{"compound": "Br1 Cl3 F4 O8 Sb8", "space_group": "Pm", "method": "ML-HSE06", "predicted bandgap energy [eV]": 3.87}
{"compound": "Rb2TaGe6", "space_group": "Fm-3m", "method": "ML-HSE06", "predicted bandgap energy [eV]": 0.00}
{"compound": "P5 Sc1 Sr3 V1", "space_group": "I-4m2", "method": "ML-HSE06", "predicted bandgap energy [eV]": 0.00}
{"compound": "Mg1 O4 Si1 Zn1", "space_group": "Imma", "method": "ML-DD-RSH-CAM with spin-orbit coupling", "predicted bandgap energy [eV]": 7.30}
{"compound": "Ag2 B3 Cu1 Te6", "space_group": "I-42m", "method": "ML-GW (G0W0 from HSE06)", "predicted bandgap energy [eV]": 1.77}
{"compound": "Be1 Ge2 Mg1 N8 Y4", "space_group": "P21/m", "method": "ML-DD-RSH-CAM with spin-orbit coupling", "predicted bandgap energy [eV]": 3.36}
{"compound": "Y4Ni2AlGe4", "space_group": "P63mc", "method": "ML-HSE06", "predicted bandgap energy [eV]": 0.00}
{"compound": "Na2CaPdSi2O7F2", "space_group": "P-1", "method": "ML-HSE06", "predicted bandgap energy [eV]": 2.78}